Rough figures, taken from calculations and perturbed at random.

In the approximate r2SCAN description of the F-Ca pair (F_O–Ca_Hf) in baddeleyite-type hafnium oxide, the minimum computed energy of the pair at 4.52 Å relative to the pair at its shortest separation (total charge -1) is about 0.66 eV.
The predicted minimum computed energy of the pair at 5.45 Å relative to the pair at its shortest separation (total charge -1) for Sb on Si's site next to Zn on Si's site in diamond cubic Si (Fd-3m), using approximate r2SCAN, is about 0.7 eV.
Approximate r2SCAN minimum computed energy of the pair at 5.68 Å relative to the pair at its shortest separation (total charge 0) for the P-In pair (P_Ge–In_Ge) in diamond-cubic germanium: about 0.6 eV.
At the approximate r2SCAN level, the minimum computed energy of the pair at 4.36 Å relative to the pair at its shortest separation (total charge +1) for a complex of a substitutional vanadium impurity at the Si site and a substitutional Ge impurity at the Si site in 4H-silicon carbide is about 0.06 eV.
With exchange and correlation described by approximate r2SCAN, the minimum computed energy of the pair at 2.95 Å relative to the pair at its shortest separation (total charge 0) for the Ge-Ge pair (Ge_C–Ge_C) in carbon (Fd-3m) is about -3.19 eV.
If approximate r2SCAN is used for the O-Ga pair (O_C–Ga_Si) in 4H-silicon carbide, the resulting minimum computed energy of the pair at 3.61 Å relative to the pair at its shortest separation (total charge +1) is about 1.20 eV.
Approximate r2SCAN | the Se-Re pair (Se_S–Re_Mo) in 2H-molybdenum disulfide | minimum computed energy of the pair at 5.08 Å relative to the pair at its shortest separation (total charge +1) | -0.20 eV
We report the approximate r2SCAN minimum computed energy of the pair at 4.21 Å relative to the pair at its shortest separation (total charge +2) for the Al-Al pair (Al_Mg–Al_Mg) in rock-salt magnesium oxide as 0.21 eV.
For the Ta-N pair (Ta_Sn–N_O) in rutile tin dioxide, the approximate r2SCAN minimum computed energy of the pair at 4.26 Å relative to the pair at its shortest separation (total charge 0) is 0.6 eV.
The minimum computed energy of the pair at 4.24 Å relative to the pair at its shortest separation (total charge -3) obtained with approximate r2SCAN for the La-C pair (La_Hf–C_O) in baddeleyite-type hafnium oxide is about -0.3 eV.
If you need the minimum computed energy of the pair at 4.6 Å relative to the pair at its shortest separation (total charge 0) for the Sb-B pair (Sb_Si–B_Ge) in zinc-blende SiGe (an ordered alloy), approximate r2SCAN gives 0.31 eV.
This section concerns the Sr-N pair (Sr_La–N_O) in rhombohedral perovskite lanthanum aluminate, whose minimum computed energy of the pair at 4.56 Å relative to the pair at its shortest separation (total charge -2) in approximate r2SCAN is -0.05 eV.
Estimated minimum computed energy of the pair at 4.92 Å relative to the pair at its shortest separation (total charge -3) for the La-C pair (La_Hf–C_O) in monoclinic hafnium oxide (P21/c) (approximate r2SCAN): -0.5 eV.
For the minimum computed energy of the pair at 4.52 Å relative to the pair at its shortest separation (total charge -1) for the Ge-Al pair (Ge_Si–Al_Si) in diamond cubic silicon, the approximate r2SCAN value is about 0.04 eV.
For a system consisting of F on O's site next to a vacancy of O in cubic Sc2O3 (Ia-3), the approximate r2SCAN minimum computed energy of the pair at 4.24 Å relative to the pair at its shortest separation (total charge +3) is about 0.49 eV.
The approximate r2SCAN result for the minimum computed energy of the pair at 4.9 Å relative to the pair at its shortest separation (total charge 0) of the Si-C pair (Si_In–C_P) in ZB indium phosphide is 0.34 eV.
With the approximate r2SCAN functional, the minimum computed energy of the pair at 4.52 Å relative to the pair at its shortest separation (total charge 0) for the S-Mg pair (S_P–Mg_Ga) in 3C-gallium phosphide works out to about 0.43 eV.
Here the minimum computed energy of the pair at 5.68 Å relative to the pair at its shortest separation (total charge -2) for the Ga-B pair (Ga_Ge–B_Ge) in α-germanium is given by approximate r2SCAN as -0.2 eV.
